PdSc3S (space group Cmcm), neutral Vac_S defect, S-rich | ML-r²SCAN | E_form 4.72 eV
Pb5TlCa2 (space group F222), (150) surface plane | ML-r²SCAN+rVV10 | E_vac − EF 3.63 eV
GaAu2Y (space group Pnma), Ga–Au antisite pair, charge: 0 | ML-r²SCAN | energy cost of swapping two nearby atoms 0.56 eV
C3Mo on amorphous HfSiO4 | ML-r²SCAN (remark: a learned potential made the glass; this method failed a lab check) | eWF 4.51 eV
IrHoSb (space group C2/m) | ML-r²SCAN | bulk elastic modulus 124 GPa
Ga6Al5 (space group Cm) | ML-r²SCAN | estimated band-gap energy 0.00 eV
Bi4Cr3O15 (space group R-3m) | ML-HSE06 | estimated band-gap energy 2.34 eV
ordered CdTe0.8S0.2 (space group P3m1), neutral Vac_Te defect, Te-rich | ML-r²SCAN+rVV10 | E_form 2.12 eV
TaGa3O7 (space group Pm-3) | ML-r²SCANh (remark: without LO-TO splitting) | highest-frequency Γ mode without LO–TO splitting 892 cm⁻¹
1L SnS2 in contact with Al(110) | ML-r²SCAN+rVV10 | unrelaxed separation energy per unit area 7.56 J/m^2
Pd8InP2 (space group C2/m), (113) surface | ML-r²SCAN | E_vac − EF 4.82 eV
IrMn3Co2 (space group C2/m) | ML-r²SCAN | heat of formation -0.18 eV per atom
CeLaH2S2 (space group P-6m2) | ML-r²SCAN+rVV10 | hole mass 10.7 m_e
Sb2Te3 (space group P6_3mc), (21-30) surface plane, from the bulk band edges | ML-HSE06 | valence band maximum below the vacuum level 4.70 eV
Ti2CsSbO6 (space group R3) | ML-r²SCAN (remark: without LO-TO splitting) | highest-frequency Γ mode without LO–TO splitting 794 cm⁻¹
Ti2Ga3Bi3Se13 (space group P312) | ML-HSE06+D3 | estimated band-gap energy 1.15 eV
Rh6Ir4Cr15Sc5 (space group I4_1/a) | ML-r²SCAN | heat of formation -0.31 eV per atom
ZnSe0.875Te0.125/Cd0.625Mg0.375Se on In0.25Ga0.75As(110) | ML-HSE06+SOC (remark: this method failed a lab check) | conduction band offset (Cd0.625Mg0.375Se relative to ZnSe0.875Te0.125) -0.24 eV
Co3FeO4 (space group P-43m) | ML-r²SCAN | rigidity modulus 34.9 GPa
HfO2 (space group P2_1/c), Nb_Hf defect | ML-r²SCAN (remark: further charges may be stable) | (+/0) level relative to the valence band maximum 3.59 eV
Ni3C(10-14) (R-3c)/BaSe3(100) (P-42_1m) interface | ML-r²SCAN+rVV10 with HSE06 band edges (remark: this method failed a lab check) | electron Schottky barrier 1.00 eV
HfC on β-Ga2O3(001) | ML-r²SCAN | interfacial energy σ -1.49 J/m^2
CaYScTe4 (space group P2/m), (100) surface, from the bulk band edges | ML-r²SCAN+rVV10 | valence band maximum below the vacuum level 4.53 eV
Y2PdOs3Ga4 (space group P-4m2) | ML-r²SCAN | bulk elastic modulus 147 GPa
VMgBaF6 (space group P-31m), (10-10) surface plane, from the bulk band edges | ML-HSE06 | valence band maximum below the vacuum level 4.29 eV
GaAs/In0.5625Ga0.4375As0.1875P0.8125 on Al0.75Ga0.25As(110) | ML-HSE06+SOC (remark: this method failed a lab check) | conduction band offset (In0.5625Ga0.4375As0.1875P0.8125 relative to GaAs) 0.05 eV
Hg2ErNaI4O15 (space group P-4m2) | ML-r²SCAN | hole mass 5.5 m_e
Sn (space group I4_1/amd), isolated S solute atom | ML-r²SCAN | ΔH_sol (elemental solute reference) 0.02 eV
stack of two CaVSe3 monolayers | ML-r²SCAN+rVV10 (remark: this method failed a lab check) | work of separation 0.370 J/m^2
Mn3ZnCu2O8 (space group P4_332), (110) surface plane, from the bulk band edges | ML-r²SCAN+rVV10 | valence band maximum below the vacuum level 5.28 eV
stack of two TaRuTe4 monolayers | ML-r²SCAN+rVV10 (remark: this method failed a lab check) | work of separation 0.365 J/m^2
K4MgGe2Se6 (space group C2) | ML-r²SCAN (remark: without LO-TO splitting) | highest-frequency Γ mode without LO–TO splitting 324 cm⁻¹